Values estimated by a neural network for known or invented materials.

SrIn2As2 (P-43m) was studied in ML-DFT-r2SCAN, where its m_h* equals 0.288 m_e. Within an ML model of a dielectric-dependent hybrid with spin–orbit coupling, Ba0.5Sr0.5TiO3/PbSnO3 on Sr0.5Ca0.5ZrO3(001) (remark: this method failed a lab check) is found to have a VBO (Ba0.5Sr0.5TiO3 − PbSnO3) of -0.14 eV. Within ML-DFT-r2SCAN, the (010) surface of Nb4SiB3 (Pm) is found to have a WF of 3.94 eV. The (11-21) surface plane of LaMg3Al8 intermetallic (P3m1) was studied in ML-DFT-r2SCAN, where its WF equals 3.84 eV. Within ML-DFT-r2SCAN, the (10-10) surface of TlPaSiO5 (P63/mmc) is found to have a surface energy per unit area of 0.66 J/m². the palladium chromium selenide Pd8Cr2Se (C2/m) was studied in ML-DFT-r2SCAN, where its plasma frequency equals 2.31 eV. Within ML-r²SCAN with HSE06 band edges, a vanadium atom occupying an aluminum lattice site in aluminum tin oxide Al4SnO7 (Pmn2_1) (remark: further charges may be stable) is found to have a (0/-) defect level above the top of the valence band of 4.37 eV. a Fe3Si/ZnO(10-10) Schottky junction was studied in ML-r²SCAN with HSE06 band edges (remark: this method failed a lab check), where its Schottky barrier Φ_n equals -0.12 eV.